Estimates, from a fitted model

For each compound: ML-estimated elastic constant C13 [GPa]; ML-estimated Debye temperature Θ_D [kelvins]
ZnH2 (zinc hydride): 16.4, 330
Sr2MnSbF6: 41.7, 290
Ca4Ge5: 28.5, 320
RhIn5Ca: 43.1, 230
K2Nb4O11: 48.6, 410
Ga0.9Sc0.1N (P63mc, #186): 109, 600
PtPrLa5: 25.3, 150
AgRbTe: 12.6, 160
MnF4 (manganese tetrafluoride): 15.3, 310
LiFeF4: 48.2, 460
GdY2: 21.9, 210
KNaNbBiO5: 32.2, 320
BaNa2F4: 29.4, 350
Mg0.92Ag0.08F2: 62, 560
KTaSiO5: 37.1, 440
CdCaC2O6: 67, 440